Cd3BeGe3As6Te in R3; ML-r2SCANh; ε_s: 13.9
Zr2Sc3BeFe6Ir3O23 in P1; ML-r2SCAN; ε_s: 21.5
Cs4Rb12Ca27Pb9 in P1; ML-r2SCAN; ε_s: 14.9
K2NbAlPb2S10 in C2; ML-r2SCAN; ε_s: 14.4
MgSr4O5 in P3m1; ML-r2SCAN; ε_s: 14.1
CsHoBeSe3 in Cmcm; ML-r2SCAN and r2SCAN+rVV10; ε_s: 10.2
ZrNbO3N in Pca21; ML-HSE06; ε_s: 29.1
Pb2V3O9 in P1; ML-PBEsol+U; ε_s: 22.9
PbGeF6 in R-3; ML-r2SCAN; ε_s: 13.4
KPdPSe4 in P-31m; ML-r2SCAN and r2SCAN+rVV10; ε_s: 8.3
ErFeO3 in R3c; ML-r2SCANh; ε_s: 21.2
Ti3V2SnSO16 in P-1; ML-r2SCAN+U and HSE06; ε_s: 20.2
Al2Zn(BO3)2F2 in I41/amd; ML-r2SCAN; ε_s: 6.6
Mg2SnO4 in C2/m; ML-r2SCAN; ε_s: 8.6
K2Mg(NH2)4 in P-1; ML-r2SCAN; ε_s: 6.47
K3RbB4Se14 in I4mm; ML-r2SCAN and r2SCAN+rVV10; ε_s: 7.0
MgAlF5·2H2O in Imma; ML-r2SCAN; ε_s: 5.47
CuTi(SO4)3 in R-3; ML-r2SCAN+U and HSE06; ε_s: 11.0
CuHg2GaS4 in I-4; ML-r2SCAN; ε_s: 18.0
GdCu3O3 in R-3c; ML-r2SCANh; ε_s: 11.6
Ca4TbNd3Mo8O32 in P-421m; ML-r2SCAN+U and HSE06; ε_s: 15.5
CoV2O6 in P-1; ML-PBEsol+U; ε_s: 16.8
MgBeGeSiP4 in P21/c; ML-r2SCAN; ε_s: 10.8
MgFeTiO4 in C2/m; ML-r2SCAN+U and HSE06; ε_s: 17.7
C4H7CuNO5 in P21/c; ML-r2SCAN+rVV10 and HSE06; ε_s: 4.18
Bi2Se2O in Pnma; ML-r2SCAN and r2SCAN+rVV10; ε_s: 67
Ca2Hf3Sn3O12 in P42/mmc; ML-PBEsol+U; ε_s: 26.0
Cu2MgV2O8 in P-1; ML-r2SCAN+U and HSE06; ε_s: 9.3
Mn3AgF12 in P-1; ML-r2SCAN and HSE06; ε_s: 6.6
Rb2ScPuO6 in Fm-3m; ML-r2SCAN; ε_s: 21.6
Y4N2Po3 in C2/m; ML-r2SCAN; ε_s: 17.9
Ac2Zr3Mn7NiSn3O24 in P63/mmc; ML-r2SCAN+U and HSE06; ε_s: 18.8